Estimates, from a fitted model

# ML-estimated forbidden gap [electron-volts]; ML-estimated bulk modulus B [GPa]; ML-estimated Young's modulus [gigapascals]; ML-estimated Debye temperature [K]; ML-estimated volume per atom [Å³]
SrTb$_{0.2}$Pr$_{0.8}$CuSe$_3$ (Pnma, #62): 1.88, 50, 68, 232, 25.1
Ibam Cs2CdS2: 3.51, 20.7, 23.6, 149, 34.5
CaNaCl$_3$: 7.28, 24.6, 31.7, 270, 25.5
Eu$_2$AlAsSe$_5$: 1.59, 39.0, 53, 206, 26.4
Ba0.22Sr0.78O: 4.86, 88, 128, 379, 17.93
Ca$_2$V$_3$Se$_5$O$_{18}$: 2.56, 48.9, 81, 375, 13.49
Hg$_{7.5}$P$_{3.2}$As$_{0.8}$Cl$_6$: 2.08, 31.8, 31.5, 140, 24.6
Cs2TaAgSe4: 2.29, 14.9, 17.0, 116, 35.2